Surrogate-model predictions for known or invented materials (not simulated directly):

| Crystal | Theory | Remark | Young's modulus [GPa] |
|---|---|---|---|
| amorphous B57Ba36Ca7 oxide | ML-r²SCAN+rVV10 | a learned potential made the glass | 44.8 |
| melt-quenched amorphous Zr-Sr-O (cation ratio Zr:Sr = 68:32) | ML-r²SCAN+rVV10 | a learned potential made the glass | 100 |
| melt-quenched amorphous B-Ta-O (cation ratio B:Ta = 53:47) | ML-r²SCAN+rVV10 | a learned potential made the glass | 66 |
| melt-quenched amorphous Si-doped Al$_{2}$O$_{3}$ (17 cation % Si) | ML-r²SCAN+rVV10 | a learned potential made the glass | 142 |
| melt-quenched amorphous Si$_{33.1}$B$_{6.3}$O$_{30.3}$N$_{30.3}$ | ML-r²SCAN+rVV10 | a learned potential made the glass | 146 |
| amorphous In62Si38 | ML-r²SCAN | a learned potential made the glass; the modulus is about 15% above a fully relaxed glass's | 52.0 |
| amorphous Si55Mo30Nb15 oxide | ML-r²SCAN+rVV10 | a learned potential made the glass | 50.7 |
| melt-quenched amorphous Bi$_{16.2}$Hf$_{16.2}$Mg$_{4.9}$Si$_{3.2}$O$_{42.2}$N$_{17.2}$ | ML-r²SCAN+rVV10 | a learned potential made the glass | 95 |
| melt-quenched amorphous In-Nb-Zr-Ga-O (cation ratio In:Nb:Zr:Ga = 33:32:22:13) | ML-r²SCAN+rVV10 | a learned potential made the glass | 103 |
| melt-quenched amorphous iron-tungsten-hydrogen (73 at.% Fe, 4 at.% W and 23 at.% H) | ML-r²SCAN | a learned potential made the glass; the modulus is about 15% above a fully relaxed glass's | 143 |
| amorphous Ta46Te27Ti23Nb4 oxide | ML-r²SCAN+rVV10 | a learned potential made the glass | 79 |
| melt-quenched amorphous Na-B-O (cation ratio Na:B = 53:47) | ML-r²SCAN+rVV10 | a learned potential made the glass | 38.3 |
| melt-quenched amorphous Zn-Zr-Si-In-O (cation ratio Zn:Zr:Si:In = 34:33:21:12) | ML-r²SCAN+rVV10 | a learned potential made the glass | 104 |
| melt-quenched amorphous Ba/Al-doped SiO$_{2}$ (11 cation % Ba and 3 cation % Al) | ML-r²SCAN+rVV10 | a learned potential made the glass | 60 |
| melt-quenched amorphous (B$_{0.61}$Ga$_{0.39}$)$_{2}$O$_{3}$ | ML-r²SCAN+rVV10 | a learned potential made the glass | 58 |
| melt-quenched amorphous germanium-antimony-phosphorus (10 at.% Ge, 26 at.% Sb and 64 at.% P) | ML-r²SCAN+rVV10 | a learned potential made the glass | 36.2 |
| melt-quenched amorphous arsenic-boron (33 at.% As and 67 at.% B, 2.216 g/cc) | ML-r²SCAN+rVV10 | a learned potential made the glass | 158 |
| melt-quenched amorphous Ti-Ta-Zr-Al-O (cation ratio Ti:Ta:Zr:Al = 36:24:23:17) | ML-r²SCAN+rVV10 | a learned potential made the glass | 120 |
| amorphous Hf94Al6 oxide | ML-r²SCAN+rVV10 | a learned potential made the glass | 153 |
| melt-quenched amorphous Al/Ba-doped B$_{2}$O$_{3}$ (13 cation % Al and 3 cation % Ba) | ML-r²SCAN+rVV10 | a learned potential made the glass | 37.6 |
| melt-quenched amorphous Si-Y-Al-O (cation ratio Si:Y:Al = 57:28:15) | ML-r²SCAN+rVV10 | a learned potential made the glass | 86 |
| melt-quenched amorphous Zr-Si-Y-O (cation ratio Zr:Si:Y = 54:39:7) | ML-r²SCAN+rVV10 | a learned potential made the glass | 102 |
| melt-quenched amorphous C:H (41 at.% H, 1.477 g/cc) | ML-r²SCAN+rVV10 | a learned potential made the glass | 56 |
| melt-quenched amorphous Si$_{32.1}$Al$_{4}$O$_{51.8}$N$_{12.2}$ | ML-r²SCAN+rVV10 | a learned potential made the glass | 101 |